| Crystal | Symmetry | System | Theory | E_f [eV] |
|---|---|---|---|---|
| orthorhombic Pd₃FeLi₂ | Cmmm, no. 65 | V_Li⁰ defect, lithium chemical potential at its upper limit | ML-r2SCAN meta-GGA | 1.57 |
| orthorhombic Ca₃Si₂O₇ (tricalcium disilicate) | Ima2, no. 46 | V_O⁰ defect, oxygen chemical potential at its upper limit | ML-r2SCAN meta-GGA | 5.83 |
| trigonal ZrTe₂ (zirconium ditelluride) | P3̄m1, no. 164 | V_Zr⁰ defect, zirconium chemical potential at its upper limit | ML-r2SCAN+rVV10 | 4.94 |
| CsAuO2 | Cmcm | neutral O vacancy, O-rich | ML-r2SCAN meta-GGA | 1.98 |
| Ba3Ge2B6O16 | P-1 | neutral O vacancy, O-rich | ML-r2SCAN meta-GGA | 3.82 |
| orthorhombic LaGe (lanthanum monogermanide) | Cmcm, no. 63 | V_La⁰ defect, lanthanum chemical potential at its upper limit | ML-r2SCAN meta-GGA | 2.80 |
| orthorhombic TcNiO₃ | Imma, no. 74 | V_O⁰ defect, oxygen chemical potential at its upper limit | ML-r2SCAN meta-GGA | 4.10 |
| Ca2MnFeO5 | Ima2 | neutral Fe vacancy, Fe-rich | ML-r2SCAN+U | 4.17 |
| OsMn4O10 | P-1 | neutral Os vacancy, Os-rich | ML-r2SCAN meta-GGA | 6.20 |
| tetragonal Ti₁₅HfO₃₂ | P4̄m2, no. 115 | V_O⁰ defect, oxygen chemical potential at its upper limit | ML-r2SCAN meta-GGA | 3.93 |
| orthorhombic Cu₆Mn₃GeTe₁₂C₂ | Pnma, no. 62 | V_Te⁰ defect, tellurium chemical potential at its upper limit | ML-HSE06 hybrid DFT | 1.59 |
| monoclinic Au₈Ge₃Bi₃ | C2/m, no. 12 | V_Au⁰ defect, gold chemical potential at its upper limit | ML-r2SCAN meta-GGA | 0.32 |
| monoclinic PH₁₆C₁₄N₃O₇ | Cc, no. 9 | V_O⁰ defect, oxygen chemical potential at its upper limit | ML-r2SCAN meta-GGA | 2.36 |
| hexagonal PtNi₃Co₄ | P6̄m2, no. 187 | V_Co⁰ defect, cobalt chemical potential at its upper limit | ML-r2SCAN meta-GGA | 1.44 |
| hexagonal ZnAgSc | P6̄2m, no. 189 | V_Zn⁰ defect, zinc chemical potential at its upper limit | ML-r2SCAN meta-GGA | 1.43 |
| Ta10AlGaP4 | I-4m2 | neutral Al vacancy, Al-rich | ML-r2SCAN meta-GGA | 2.83 |
| orthorhombic Sn₂Sr | Cmcm, no. 63 | V_Sn⁰ defect, tin chemical potential at its upper limit | ML-r2SCAN meta-GGA | 0.74 |
| trigonal Sc₂Se₃ (scandium(III) selenide) | P3̄m1, no. 164 | V_Se⁰ defect, selenium chemical potential at its upper limit | ML-r2SCAN+rVV10 | 3.99 |
| tetragonal Be₆Ni₁₀KPSe₂ | P4mm, no. 99 | V_K⁰ defect, potassium chemical potential at its upper limit | ML-r2SCAN meta-GGA | 1.01 |
| W6ZnPt3N2 | R32 | neutral N vacancy, N-rich | ML-r2SCAN meta-GGA | 1.88 |
| CaCuZnF6 | P-31c | neutral Zn vacancy, Zn-rich | ML-r2SCAN meta-GGA | 6.13 |
| trigonal AlFe₂N₃ | P3m1, no. 156 | V_N⁰ defect, nitrogen chemical potential at its upper limit | ML-r2SCAN+rVV10 | 1.98 |
| trigonal Al₃NiPt₂ | P3̄m1, no. 164 | V_Ni⁰ defect, nickel chemical potential at its upper limit | ML-r2SCAN meta-GGA | 0.23 |
| AgLuTe2 | P-3m1 | neutral Ag vacancy, Ag-rich | ML-r2SCAN+rVV10 | -0.07 |